# Machine-learning estimates for materials that may not exist

Compound; Space group; Case; Method; Result
orthorhombic Ti3V2B6; Cmmm, no. 65; -; ML-r2SCAN meta-GGA; bare plasma frequency ωpl 3.56 eV
tetragonal vanadium (V); I4/mmm, no. 139; dilute limit of Al doping; ML-r2SCAN meta-GGA; solution energy relative to the elemental solute -0.71 eV
NbTaON glass (23.8 at.% Nb, 7.9 at.% Ta, 45.7 at.% O and 22.5 at.% N); -; -; an ML model of a learned potential; density 5.55 g/cm^3
trigonal BaYAgF6; P-31c, no. 163; -; ML-r2SCAN meta-GGA; compression modulus 45.7 GPa